Approximate values from a learned model for known or invented materials:

When Fr2K2Rb2YScBr12 in R3 is calculated with ML-r2SCAN+rVV10, the electron band mass is 17 m_e.
When a LiZn(110)/Ru(10$\bar{1}$0) junction is calculated with ML-r2SCAN+rVV10 (remark: this method failed a lab check), the work of separation per unit area is 3.4 J/m^2.
When Se on Au's site in Au32SeS15 in P-43m (in the growth that favours it most) is calculated with ML-r2SCAN+rVV10 with HSE06 band edges (remark: further charges may be stable), the defect formation energy at mid-gap is 1.4 eV.
We ran ML-r2SCAN on Sc4Sb2TeSe in P2/m and found that its bare plasma frequency ω$_{pl}$ is 3.8 eV.
When Sc$_2$TiGa$_2$ in C2/m is calculated with ML-r2SCAN, the estimated bandgap energy is 0.0 eV.
We ran ML-r2SCAN on the Zn/SiGe(110) interface and found that its interfacial energy γ is 0.8 J/m^2.
We ran ML-r2SCAN+U and HSE06 on Al$_3$CrO$_6$ in Pc and found that its low-frequency dielectric constant is 10.
When a Cr$_3$C$_2$(001)/Ba$_2$ZnBi$_2$(110) junction is calculated with ML-r2SCAN+rVV10 (remark: this method failed a lab check), the work of separation per unit area is 1.4 J/m^2.